Estimates for ideal, clean interfaces

| formula | theory | remark | work of separation [J/m²] |
|---|---|---|---|
| film of Zn (0001) on PdCoO2 (01−12) | surrogate r²SCAN+rVV10 | this method has passed no lab check, and failed one on pairs that react | 1.4 |
| Pm-3m Ca3SnO(100) on P42/mnm ZnSb2O6(100) | surrogate r²SCAN+rVV10 | - | 2.1 |
| Pnma NiSi(111) on Pnma SrZnO2(001) | surrogate r²SCAN+rVV10 | this method failed a lab check: work of separation | 2.2 |
| orthorhombic NiSi (011)/tetragonal NbP (001) stack | surrogate r²SCAN+rVV10 | - | 4 |
| hexagonal PbI2 (0001)/trigonal Ag2BaS2 (0001) stack | surrogate r²SCAN+rVV10 | - | 0.4 |
| orthorhombic RuB2 (110)/orthorhombic CsO (011) stack | surrogate r²SCAN+rVV10 | this method failed a lab check: work of separation | 0.7 |
| α2-Ti3Al (0001)/hexagonal V2AlC (0001) stack | surrogate r²SCAN+rVV10 | - | 5.3 |
| film of Pb (001) on V-terminated V3Si (001) | surrogate r²SCAN+rVV10 | this method has passed no lab check, and failed one on pairs that react | 2 |
| hexagonal NbAu2 (10-10)/trigonal CaMg2Sb2 (0001) stack | surrogate r²SCAN+rVV10 | this method failed a lab check: work of separation | 2.1 |
| C15 ScNi2 (100)/fcc Co (100) stack | surrogate r²SCAN+rVV10 | - | 4.4 |
| zinc-blende AlSb (110)/cubic Mg2Ge (110) stack | surrogate r²SCAN+rVV10 | - | 1.6 |
| cubic CoSi2 (110)/tetragonal CuInS2 (110) stack | surrogate r²SCAN+rVV10 | this method failed a lab check: work of separation | 1.7 |
| hexagonal Ti (10-10)/fluorite-type NiSi2 (110) stack | surrogate r²SCAN+rVV10 | - | 3.8 |
| Pca21 HfO2(110) on P63/mmc AgCoO2(0001) | surrogate r²SCAN+rVV10 | - | 1.3 |
| Pm-3m ScAl3(110) on F-43m CuI(100) | surrogate r²SCAN+rVV10 | this method failed a lab check: work of separation | 1.2 |
| film of Sr (111) on Al-terminated AlB2 (0001) | surrogate r²SCAN+rVV10 | this method has passed no lab check, and failed one on pairs that react | 1.4 |
| tetragonal InBi (001)/B2 PrMg (100) stack | surrogate r²SCAN+rVV10 | - | 1.7 |
| cubic HfN (100)/trigonal GeO2 (10-11) stack | surrogate r²SCAN+rVV10 | this method failed a lab check: work of separation | 3 |
| Pbca HfO2(010) on R-3c Cr2O3(01-12) | surrogate r²SCAN+rVV10 | - | 3.1 |
| Im-3m Ta(111) on P21/m Zn3Mo2O9(001) | surrogate r²SCAN+rVV10 | this method failed a lab check: work of separation | 3 |
| Fdd2 Y3Ge5(001) on Pm-3m Pd3Sn(100) | surrogate r²SCAN+rVV10 | - | 4 |
| cubic La (100)/monoclinic MoO2 (100) stack | surrogate r²SCAN+rVV10 | - | 3 |
| tetragonal Sn (101)/orthorhombic Ag3Sn (001) stack | surrogate r²SCAN+rVV10 | - | 1.2 |
| tetragonal BiOBr (001)/cubic Li2S (110) stack | surrogate r²SCAN+rVV10 | - | 0.3 |